These calculated values have been blurred a little, so none is exact.

Turning to V_Mo-mediated In_Mo diffusion in bcc Mo, the approximate r2SCAN three-dimensional migration energy amounts to 1.54 eV.
Modelling phosphorus diffusing interstitially in rhombohedral LiTaO3 (3+ charge state) with approximate HSE06, one finds that the migration barrier in the (0 0 1) plane is about 3.5 eV.
In the approximate HSE06 description of fluorine diffusing interstitially in bulk 2H-WSe2 (1- charge state) (remark: r2SCAN's barrier changed by -0.10 eV from the smaller supercell to the larger, so it may not be converged in the cell's size), the migration barrier in the (0 0 1) plane is 1.0 eV.
Note on hafnium diffusing interstitially in tetragonal SrTiO3 (4+ charge state): three-dimensional migration energy with approximate HSE06 is 3.12 eV.
For germanium diffusing interstitially in monoclinic ZrO2 (neutral charge state), the migration barrier in the (1 0 0) plane expected from approximate r2SCAN is about 2.35 eV.
With the approximate r2SCAN functional, the three-dimensional migration energy for V_Mg-mediated Sc_Mg diffusion in rocksalt MgO (1- charge state) works out to about 2.55 eV.
The table lists the approximate HSE06 three-dimensional migration energy for In migration by the interstitial mechanism in CaF2 (Fm-3m, fluorite-type, charge +1) (remark: r2SCAN's barrier changed by -0.34 eV from the smaller supercell to the larger, so it may not be converged in the cell's size) as about 1.8 eV.
The approximate HSE06 functional places the three-dimensional migration energy for antimony diffusing interstitially in rocksalt MgO (1- charge state) at 0.80 eV.
The value we adopt for the approximate r2SCAN three-dimensional migration energy of V_Ni-mediated Mg_Ni diffusion in fluorite-type NiSi2 (remark: In r2SCAN the search met a form with two or more host atoms on other elements' sites, 2.6 eV under the path's top; The r2SCAN search in 96 sites also met a path whose top is at only about 3.5 eV) is 4.22 eV.
The migration barrier in the (0 0 1) plane obtained with approximate HSE06 for Pd migration by the interstitial mechanism in La2O3 (P-3m1, hexagonal, charge +2) is about 1.96 eV.
Using approximate r2SCAN, we find that the three-dimensional migration energy for tin diffusing interstitially in zincblende GaP (2+ charge state) is 1.2 eV.
The predicted three-dimensional migration energy for ruthenium diffusing interstitially in tetragonal SrTiO3 (4+ charge state, unpaired electrons: 2) (remark: The search reached its limit of time before it had tried every likely hop, so a lower path is likelier than usual; The test that the top is a first-order saddle didn't settle), using approximate HSE06, is 0.4 eV.
